Task: estimate the ML-r2SCAN with HSE06 band edges result for Er5Si3 on ZnS(001) (remark: this method failed a lab check; 4f levels left out).
Answer: hole barrier height 2.6 eV

Task: estimate the ML-r2SCAN with HSE06 band edges result for NbPtSi on AlP(001) (remark: this method failed a lab check).
Answer: hole barrier height 1.5 eV

Q: What does ML-r2SCAN with HSE06 band edges give for Ga2AsP(001) contacted by Rh2Sb (remark: this method failed a lab check)?
A: The hole barrier height is 0.7 eV.

Q: What does ML-r2SCAN with HSE06 band edges give for H-terminated diamond(110) contacted by HfMo2 (remark: this method failed a lab check)?
A: The hole barrier height is 0.8 eV.

Q: What does ML-r2SCAN with HSE06 band edges give for H-terminated diamond(110) contacted by Mo3Si (remark: this method failed a lab check)?
A: The hole barrier height is 0.4 eV.

Q: What does ML-r2SCAN with HSE06 band edges give for TiSi on AlN(0001) (remark: this method failed a lab check)?
A: The hole barrier height is 3.1 eV.

Q: What does ML-r2SCAN with HSE06 band edges give for SiGe(110) contacted by ScNi (remark: this method failed a lab check)?
A: The hole barrier height is 0.5 eV.

Q: What does ML-r2SCAN with HSE06 band edges give for Ge(110) contacted by Zr2Rh (remark: this method failed a lab check)?
A: The hole barrier height is 0.1 eV.

Task: estimate the ML-r2SCAN with HSE06 band edges result for 3C-SiC(100) contacted by MoAl5 (remark: this method failed a lab check).
Answer: hole barrier height 1.8 eV

Task: estimate the ML-r2SCAN with HSE06 band edges result for InGaAs2(001) contacted by ZrRuSi (remark: this method failed a lab check).
Answer: hole barrier height 0.6 eV

Task: estimate the ML-r2SCAN with HSE06 band edges result for AlN(000-1) contacted by LaSn3 (remark: this method failed a lab check).
Answer: hole barrier height 2.8 eV

Q: What does ML-r2SCAN with HSE06 band edges give for CdTe(001) contacted by YGa2 (remark: this method failed a lab check)?
A: The hole barrier height is 1.1 eV.

Task: estimate the ML-r2SCAN with HSE06 band edges result for LaS on ZnO(000-1) (remark: this method failed a lab check).
Answer: hole barrier height 2.3 eV

Task: estimate the ML-r2SCAN with HSE06 band edges result for InAlP2(001) contacted by TiGa3 (remark: this method failed a lab check).
Answer: hole barrier height 1.3 eV

Q: What does ML-r2SCAN with HSE06 band edges give for Ge(100) contacted by ZrNi (remark: this method failed a lab check)?
A: The hole barrier height is 0.2 eV.

Task: estimate the ML-r2SCAN with HSE06 band edges result for Si(100) contacted by Ca5Ag3, with Cl segregation (remark: this method failed a lab check).
Answer: hole barrier height 0.9 eV